Predictions of a model fitted to DFT for possibly hypothetical materials (not first-principles results)

1. LaGe/AlGaN$_{2}$ (000$\bar{1}$): ML-r2SCAN with HSE06 band edges (remark: this method failed a lab check) Schottky barrier height for electrons 2.16 eV
2. NiBi$_{2}$/4H-SiC (000$\bar{1}$): ML-r2SCAN with HSE06 band edges (remark: this method failed a lab check) Schottky barrier height for electrons 1.33 eV
3. RuZn3 on AlN(0001): ML-r2SCAN with HSE06 band edges (remark: this method failed a lab check) Schottky barrier height for electrons 2.68 eV
4. Pt$_{3}$Sn/Si (100): ML-r2SCAN with HSE06 band edges (remark: this method failed a lab check) Schottky barrier height for electrons 0.65 eV
5. Be$_{5}$Au/GaN (10$\bar{1}$0): ML-r2SCAN with HSE06 band edges (remark: this method failed a lab check) Schottky barrier height for electrons 0.74 eV
6. Ti3Au on Cd2SeTe(001): ML-r2SCAN with HSE06 band edges (remark: this method failed a lab check) Schottky barrier height for electrons -0.06 eV
7. ScAg4 on diamond(001): ML-r2SCAN with HSE06 band edges (remark: this method failed a lab check) Schottky barrier height for electrons 4.19 eV
8. PdCu/CdTe (110): ML-r2SCAN with HSE06 band edges (remark: this method failed a lab check) Schottky barrier height for electrons 0.20 eV
9. Sc$_{3}$In/3C-SiC (100): ML-r2SCAN with HSE06 band edges (remark: this method failed a lab check) Schottky barrier height for electrons 0.23 eV
10. W2B on AlGaSb2(110): ML-r2SCAN with HSE06 band edges (remark: this method failed a lab check) Schottky barrier height for electrons 0.27 eV
11. CrB/AlGaAs$_{2}$ (001): ML-r2SCAN with HSE06 band edges (remark: this method failed a lab check) Schottky barrier height for electrons 0.91 eV
12. VB2 on InGaAs2(001): ML-r2SCAN with HSE06 band edges (remark: this method failed a lab check) Schottky barrier height for electrons -0.12 eV
13. TaPt3 on AlGaN2(10-10): ML-r2SCAN with HSE06 band edges (remark: this method failed a lab check) Schottky barrier height for electrons 1.80 eV
14. NbGe$_{2}$/AlN (000$\bar{1}$): ML-r2SCAN with HSE06 band edges (remark: this method failed a lab check) Schottky barrier height for electrons 2.59 eV
15. BaSi6 on 4H-SiC(000-1): ML-r2SCAN with HSE06 band edges (remark: this method failed a lab check) Schottky barrier height for electrons 1.56 eV
16. LaS/GaAs (100): ML-r2SCAN with HSE06 band edges (remark: this method failed a lab check) Schottky barrier height for electrons 0.73 eV
17. Pd$_{2}$Si/4H-SiC (0001): ML-r2SCAN with HSE06 band edges (remark: this method failed a lab check) Schottky barrier height for electrons 1.64 eV
18. Pd$_{5}$In$_{3}$/Si (100), with Ba segregation: ML-r2SCAN with HSE06 band edges (remark: this method failed a lab check) Schottky barrier height for electrons 0.52 eV
19. YPt$_{2}$/4H-SiC (0001): ML-r2SCAN with HSE06 band edges (remark: this method failed a lab check) Schottky barrier height for electrons 1.65 eV
20. Pt$_{3}$In/diamond (100): ML-r2SCAN with HSE06 band edges (remark: this method failed a lab check) Schottky barrier height for electrons 4.52 eV
21. NbB2 on c-BN(001): ML-r2SCAN with HSE06 band edges (remark: this method failed a lab check) Schottky barrier height for electrons 2.84 eV
22. Er$_{5}$Si$_{3}$/Si (110): ML-r2SCAN with HSE06 band edges (remark: this method failed a lab check; 4f levels left out) Schottky barrier height for electrons 0.36 eV
23. Pt$_{2}$Ga$_{3}$/AlGaSb$_{2}$ (110): ML-r2SCAN with HSE06 band edges (remark: this method failed a lab check) Schottky barrier height for electrons 0.49 eV
24. ScCu/β-Ga$_{2}$O$_{3}$ (100): ML-r2SCAN with HSE06 band edges (remark: this method failed a lab check) Schottky barrier height for electrons 0.01 eV
25. Zr$_{5}$Pb$_{3}$/BAs (110): ML-r2SCAN with HSE06 band edges (remark: this method failed a lab check) Schottky barrier height for electrons 1.32 eV
26. NbH2 on ZnS(110): ML-r2SCAN with HSE06 band edges (remark: this method failed a lab check) Schottky barrier height for electrons 1.38 eV
27. NbSn$_{2}$/Si (110), with Ca segregation: ML-r2SCAN with HSE06 band edges (remark: this method failed a lab check) Schottky barrier height for electrons 0.37 eV
28. NbZn$_{3}$/GaAs (100): ML-r2SCAN with HSE06 band edges (remark: this method failed a lab check) Schottky barrier height for electrons 0.61 eV
29. ZrC/diamond (110): ML-r2SCAN with HSE06 band edges (remark: this method failed a lab check) Schottky barrier height for electrons 4.23 eV
30. NiSi$_{2}$/SiGe (110): ML-r2SCAN with HSE06 band edges (remark: this method failed a lab check) Schottky barrier height for electrons 0.66 eV
31. AuGa$_{2}$/CdTe (001): ML-r2SCAN with HSE06 band edges (remark: this method failed a lab check) Schottky barrier height for electrons 0.33 eV
32. ZrN/ZnS (001): ML-r2SCAN with HSE06 band edges (remark: this method failed a lab check) Schottky barrier height for electrons 1.07 eV